A fitted model's guesses for materials that may not exist (not simulated directly):

ML-r2SCAN+U gives rhombohedral GaMn2SbO6 [R3, No. 146] a mean electron mass of 0.31 electron masses.
ML-r2SCAN+U predicts that rhombohedral TiNi3O5 [R-3m, No. 166] has a mean electron mass of 2.9 electron masses.
ML-r2SCAN+U gives rhombohedral ScNi2SbO6 [R3, No. 146] a mean electron mass of 0.48 electron masses.
ML-r²SCAN gives ScYCu2O2Te2 [P4mm] a mean electron mass of 2.28 electron masses.